{"formula": "hexagonal Ba2Fe3RuGe4 (barium iron ruthenium germanide)", "sg": "P63/mcm", "xc": "ML-r²SCAN", "real part of the dielectric function at 633 nm": 3}